Estimates from a network trained on simulations for known or invented materials (not simulated directly)

Q: What does ML-DFT-HSE06 give for Sr_Ag in AgCuCdSiTe4 (I-4) (remark: further charges may be stable)?
A: The transition level ε(+1/0) measured from the VBM is 1.1 eV.

Task: estimate the ML-DFT-r2SCAN result for amorphous SiO2/HfO2 with an oxide layer of 75% Sn and 25% Ho (remark: a learned potential made the glass; this method failed a lab check; the HfO2 is largely crystalline).
Answer: threshold voltage shift -0.09 V

Q: What does ML-r²SCAN+rVV10 with HSE06 band edges give for cubic SrTe(100)/tetragonal La2O2Te(103)?
A: The valence-band edge of the film above that of the substrate is -0.1 eV.

Task: estimate the ML-DFT-HSE06 result for a Ba2P2WO9(001) slab (P-1) (from the bulk band edges).
Answer: valence band maximum below the vacuum level 4.7 eV

Task: estimate the ML model of a learned potential result for non-crystalline GaSiAsSe (atomic ratio Ga:Si:As:Se = 11:8:23:58).
Answer: ρ 4.1 g/cm^3

Q: What does ML-DFT-HSE06 give for Dy on Li's site in LiCuO (I4/mmm) (remark: further charges may be stable; 4f levels left out)?
A: The transition level ε(+1/0) measured from the VBM is 1.9 eV.

Q: What does an ML model of a dielectric-dependent hybrid+SOC give for the interface of β-In0.5Al0.5GaO3 with β-Al0.25In0.25Ga1.5O3 (substrate: β-Al0.25In0.25Ga1.5O3(010)) (remark: this method failed a lab check)?
A: The valence-band edge of the first layer above that of the second layer is 0.2 eV.

Task: estimate the ML-r²SCAN+rVV10 result for Au(111) on Al-ended Ti2AlN(0001) (211 MAX structure) (remark: this method failed a lab check).
Answer: work of separation W_sep 3.1 J m-2

Q: What does ML-r²SCAN+rVV10 give for KCuCdTe2 (potassium copper cadmium telluride) (Pnma)?
A: The direction-averaged phonon thermal conductivity of the isotopically pure crystal at 300 K from the Boltzmann transport equation with r2SCAN is 0.6 W/mK.

Task: estimate the ML-DFT-r2SCAN result for the Hf-Sc-Mn compound Hf4ScMn (Immm).
Answer: predicted Eg 0.0 eV

Q: What does ML-HSE06+SOC give for the interface of MgTe0.25Se0.75 with AlSb (substrate: GaSb(001)) (remark: this method failed a lab check)?
A: The valence-band edge of the first layer above that of the second layer is -1.7 eV.

Q: What does ML-DFT-r2SCAN give for ordered Hf0.5Ti0.5Cr6W (P4/mmm)?
A: The ωp is 2.9 eV.

Task: estimate the ML-r²SCAN with HSE06 band edges result for Mn on Sc's site in Sr2BiScO6 (P21/c) (remark: further charges may be stable).
Answer: transition level ε(+1/0) measured from the VBM 2.3 eV

Task: estimate the ML-DFT-r2SCAN result for the Cu(Tl) alloy at 450 K.
Answer: free energy of grain boundary segregation -0.8 eV

Task: estimate the ML-DFT-r2SCAN result for RbY3Si8 (rubidium yttrium silicide) (P-3m1).
Answer: ωp 3.4 eV

Q: What does ML-DFT-r2SCAN give for W on CdSe(0001)?
A: The interfacial energy is 1.7 J m-2.